# Values estimated by a neural network for real and hypothetical materials (not first-principles results)

Within ML-r2SCAN meta-GGA, a (221)-oriented Fe3Pd surface (Pm-3n, cubic) is found to have an electron work function of 4.15 eV.

Within ML-HSE06 hybrid DFT, a (100)-oriented Ta4PdN2O9 surface (P-1, triclinic) (from the bulk band edges) is found to have an E_vac − E_VBM of 7.30 eV.

Within ML-HSE06 hybrid DFT, NaLi2NpBr8 (P-1, triclinic) is found to have a predicted bandgap energy of 1.47 eV.

Within ML-r2SCAN meta-GGA, Sr5InAl2 (I4/mcm) is found to have a predicted bandgap energy of 0.00 eV.

amorphous InNdO3 on GaN was studied in ML-r2SCAN with hybrid band edges (remark: a learned potential made the glass; this method failed a lab check; 4f levels left out), where its conduction band discontinuity ΔEc (positive if higher in InNdO3) equals -0.38 eV.

Within ML-r2SCAN meta-GGA, Cs4Hg3Cd3Ge2Se12 (C2/c, monoclinic) is found to have a compression modulus of 22.5 GPa.

Within an ML model of a dielectric-dependent hybrid + SOC, Ba0.5Ca0.5Hf0.25Sn0.75O3/SrHfO3 on Ca0.5Pb0.5Zr0.5Sn0.5O3(001) (remark: this method failed a lab check) is found to have a valence band discontinuity ΔEv (positive if higher in Ba0.5Ca0.5Hf0.25Sn0.75O3) of -0.18 eV.

BeMoO4 (Pm-3n, cubic) was studied in ML-DD-r2SCANH with spin-orbit coupling, where its predicted bandgap energy equals 8.13 eV.

a-SiO2 with a SrMo metal gate was studied in ML-r2SCAN meta-GGA (remark: a learned potential made the glass; this method failed a lab check), where its metal gate effective work function equals 2.92 eV.

Within ML-r2SCAN+rVV10, a (101)-oriented RbFeNbSe3 surface (P21/m, monoclinic) (from the bulk band edges) is found to have an E_vac − E_VBM of 3.80 eV.

Within ML-HSE06 + SOC, Si0.625Ge0.375/Si0.9375Ge0.0625 on Si0.34375Ge0.65625(001) (remark: this method failed a lab check) is found to have a valence band discontinuity ΔEv (positive if higher in Si0.625Ge0.375) of 0.15 eV.

Within ML-r2SCAN meta-GGA, amorphous Fe46Co36B18 (remark: a learned potential made the glass) is found to have a density of 7.82 g cm⁻³.

TaC2H6SeCl5 (Cmc21, orthorhombic) was studied in ML-HSE06 hybrid DFT, where its predicted bandgap energy equals 3.24 eV.

CsZr2V3W2O18 (Pca21, orthorhombic) was studied in ML-r2SCAN meta-GGA, where its hole effective mass mh* equals 11.3 m_0.

Within ML-r2SCAN meta-GGA, a dilute Si solute in Co (P4132) is found to have a solution enthalpy referenced to the pure solute element of -1.06 eV.

ZrScAl8Ga2 (P63/mmc, hexagonal) was studied in ML-r2SCAN meta-GGA, where its E_form equals -0.28 eV atom⁻¹.

Within ML-r2SCAN+rVV10, MoSe4 (R-3) is found to have an average lattice thermal conductivity κL at 300 K without isotope scattering (Boltzmann transport equation, r2SCAN) of 4.8 W/(m K).

Mg(0001) bonded to La-ended La2SiO5(010) was studied in ML-r2SCAN+rVV10 with HSE06 band edges, where its n-type SBH equals 1.48 eV.

Within ML-r2SCAN meta-GGA, LaCuSb2 (P4/nmm, tetragonal) is found to have an electron-phonon resistivity at 300 K of 30.0 μΩ-cm.

Within ML-r2SCAN+rVV10, LiTlF4 (P63mc, hexagonal) is found to have a predicted bandgap energy of 3.05 eV.

The V_S defect in Ba3PtZrSe4S2 (Cc, monoclinic) was studied in ML-DD-RSH-CAM (remark: further charges may be stable), where its acceptor ionization energy (0/1-) equals 2.40 eV.

Within ML-r2SCAN meta-GGA, NiB6Mo2W6 (I4/mmm, tetragonal) is found to have a plasma frequency of 4.06 eV.

amorphous Sc38Y32Si25Mg5 oxynitride with 13% N was studied in ML-r2SCAN meta-GGA (remark: a learned potential made the glass), where its predicted electronic gap counting tail states equals 3.49 eV.

Cs2AgZnF6 (Fm-3m, cubic) was studied in ML-r2SCAN meta-GGA, where its plasma frequency equals 1.62 eV.